Approximate values: calculated results with some random noise added.

With approximate HSE, the binding energy E$_b$ (E$_F$ at midgap, positive means attraction) for C$_\text{O}$-H$_\text{i}$ in monoclinic hafnium oxide is about 1.44 eV.
Approximate r²SCAN puts the binding energy E$_b$ (F$_\text{O}^{1+}$ + N$_\text{O}^{1+}$ ⇌ (F$_\text{O}$–N$_\text{O}$)$^{2+}$, positive means attraction) for F$_\text{O}$-N$_\text{O}$ in zircon (ZrSiO$_4$) at about -0.4 eV.
The predicted binding energy E$_b$ (C$_\text{O}^{2-}$ + Ti$_\text{Zr}^{0}$ ⇌ (C$_\text{O}$–Ti$_\text{Zr}$)$^{2-}$, positive means attraction) for C$_\text{O}$-Ti$_\text{Zr}$ in m-zirconia, using approximate r²SCAN, is about 0.48 eV.
Turning to Si$_\text{Al}$-Si$_\text{Al}$ in alpha-alumina (remark: some electrons of Si_Al(-3) may be the host's own), the approximate HSE binding energy E$_b$ (E$_F$ at the CBM, positive means attraction) amounts to 1.1 eV.
As for Mg$_\text{Si}$-V$_\text{O}$ in α-quartz silica, the binding energy E$_b$ (Mg$_\text{Si}^{1-}$ + V$_\text{O}^{0}$ ⇌ (Mg$_\text{Si}$–V$_\text{O}$)$^{1-}$, positive means attraction) with approximate PBE0 comes out at 3.42 eV.
Property: binding energy E$_b$ (Al$_\text{Zn}^{1+}$ + Sn$_\text{In}^{1+}$ ⇌ (Al$_\text{Zn}$–Sn$_\text{In}$)$^{2+}$, positive means attraction); system: Al$_\text{Zn}$-Sn$_\text{In}$ in IGZO (InGaZnO$_4$) (No. 10, atomically ordered alloy); approximate HSE value: about -0.6 eV.
According to approximate HSE, the binding energy E$_b$ (N$_\text{O}^{1-}$ + Ta$_\text{Hf}^{1+}$ ⇌ (N$_\text{O}$–Ta$_\text{Hf}$)$^{0}$, positive means attraction) for N$_\text{O}$-Ta$_\text{Hf}$ in HZO (HfZrO$_4$) (No. 7, atomically ordered alloy) equals 0.7 eV.
Result for Zn$_\text{Al}$-V$_\text{Al}$ in sapphire (alumina) (remark: Zn_Al–v_Al(+2) can rearrange into a lower defect; Zn_Al–v_Al can rearrange into a lower defect; v_Al(+3) can rearrange into a lower defect; the host may rearrange around v_Al(+3); v_Al can rearrange into a lower defect), approximate HSE level, binding energy E$_b$ (E$_F$ at the VBM, positive means attraction): about -0.4 eV.
Based on approximate HSE, the binding energy E$_b$ (E$_F$ at the VBM, positive means attraction) for Mg$_\text{Ga}$-Zn$_\text{Ga}$ in zinc blende gallium arsenide (No. 216) (remark: Mg_Ga–Zn_Ga(-1) may not be converged) is estimated at -0.31 eV.
The approximate HSE result for the binding energy E$_b$ (E$_F$ at the VBM, positive means attraction) of Cl on C's site next to Sc on Si's site in 4H-SiC (P63mc) is about 1.5 eV.
If approximate HSE is used for Sn$_\text{Ge}$-V$_\text{Ge}$ in diamond-cubic germanium (No. 227), the resulting binding energy E$_b$ (Sn$_\text{Ge}^{0}$ + V$_\text{Ge}^{1-}$ ⇌ (Sn$_\text{Ge}$–V$_\text{Ge}$)$^{1-}$, positive means attraction) is about 0.85 eV.
Going by approximate HSE, the binding energy E$_b$ (C$_\text{N}^{0}$ + N$_\text{O}^{1-}$ ⇌ (C$_\text{N}$–N$_\text{O}$)$^{1-}$, positive means attraction) for C$_\text{N}$-N$_\text{O}$ in sinoite (disilicon dinitride oxide) should be about -0.3 eV.
Note that the approximate HSE binding energy E$_b$ (Mg$_\text{Zn}^{0}$ + V$_\text{In}^{0}$ ⇌ (Mg$_\text{Zn}$–V$_\text{In}$)$^{0}$, positive means attraction) for Mg$_\text{Zn}$-V$_\text{In}$ in IGZO (InGaZnO$_4$) (No. 10, atomically ordered alloy) (remark: the host may rearrange around Mg_Zn–v_In(0); Mg_Zn–v_In can rearrange into a lower defect; the host may rearrange around v_In(0)) is -0.40 eV.
